Output of a DFT surrogate for materials that may not exist

With ML-r2SCAN+rVV10, we obtain for AgGaSi2S6 in Cc, #9 a ΔH_f of -0.67 eV/atom.
With ML-r2SCAN+rVV10, we obtain for Ba4Hf3Mg2Te6S6 in I4/mmm, #139 a hole effective mass of 0.68 m_0.
With ML-r2SCAN with hybrid band edges, we obtain for an amorphous ScAlO3/GaAs gate stack (remark: a learned potential made the glass; this method failed a lab check) a conduction band discontinuity (ScAlO3 relative to GaAs) of 2.26 eV.
With ML-r2SCAN+U+rVV10, we obtain for the TlCuO (1 1 0) surface in I41/a, #88 an ionization potential (IP) of 4.35 eV.
Calculations on a TiAl3 (001)/Tc (0001) stack with ML-r2SCAN+rVV10 (remark: this method failed a lab check) yield a work of separation of 4.71 J/m2.
With ML-r²SCAN, we obtain for the (11-20) surface of La3Ni3PtAlSi4 in R3m a N adsorption energy (r2SCAN) of -1.55 eV.
With ML-r²SCAN, we obtain for the Ag5Al (0 0 1) surface in Cm, #8 a surface energy per unit area of 0.99 J/m2.
With ML-HSE, we obtain for Zn3(BO3)2 in P-1, #2 a predicted E_g of 4.79 eV.